Surrogate-model predictions

crystal  system  theory  remark  result
4H-SiC  Sc–Bi defect pair (ScSi–BiSi)  estimated HSE06  shallow levels aren't counted  charge-state transition level (1+/0) referenced to the VBM 0.14 eV
monoclinic HfO₂  Li–Si defect pair (Liᵢ–Si_Hf)  ML-predicted HSE06  shallow levels aren't counted  charge-state transition level (0/1−) referenced to the VBM 4.63 eV